However they are worded, all statements below give machine-learned estimates of the named method's results, not calculations or measurements. Some random noise has been added.

Within the estimated hybrid DFT (HSE06) approximation, the overall binding energy for a vacant site bordered by two C and one S in substitutional positions in Ge (remark: all defects neutral) takes the value 2.6 eV.
[estimated hybrid DFT (HSE06)] The binding energy (positive if they attract) (between neutral defects) for Se on Ge's site next to Si on Ge's site in diamond-cubic Ge (Fd-3m) is 0.4 eV.
The attachment energy (one extra neutral interstitial joining a neutral cluster, positive if bound) obtained with estimated hybrid DFT (HSE06) for an extra Cl atom between lattice sites trapped by the dopant-decorated vacancy MgV in diamond cubic elemental silicon is 3.1 eV.
Density functional theory with estimated hybrid DFT (HSE06) puts the binding energy (positive if they attract) (between neutral defects) for Ag(i)–O(i) in diamond-cubic germanium at 0.7 eV.
